Properties predicted by machine learning for known or invented materials:

Compound  Method  Remark  ε(0)
amorphous Al63W31B6 oxynitride with 50% N  ML-DFT (r2SCAN)  a learned potential made the glass  12.0